At the ML-r2SCAN level, rhombohedral HfTa(PO₄)₃ [R3c] (at 300 K) shows a median free path of the heat carriers of 2.42 nm. At the ML-r2SCAN level, cubic Na₆(TeO₄)₂ClF [Fm3̄m] (at 300 K) shows a median free path of the heat carriers of 13.1 nm. According to ML-r²SCAN+rVV10, orthorhombic Cd₃GaP₃ [Cmce] (at 300 K) has a median free path of the heat carriers of 42 nm. According to ML-r²SCAN+rVV10, monoclinic Sr₃AsSb [P2₁/c] (at 300 K) has a median free path of the heat carriers of 15.2 nm. At the ML-r2SCAN level, HfRuIrAl [F-43m] (at 300 K) shows a median free path of the heat carriers of 73 nm. At the ML-r2SCAN level, HgAl2TeS6 [C2/c] (at 300 K) shows a median free path of the heat carriers of 17.4 nm. At the ML-r2SCAN level, orthorhombic Lu₃Cu₂Bi₃O₁₂ [Imm2] (at 300 K) shows a median free path of the heat carriers of 22.0 nm. At the ML-r2SCAN level, orthorhombic LiPdRhO₄ [Imma] (at 300 K) shows a median free path of the heat carriers of 120 nm.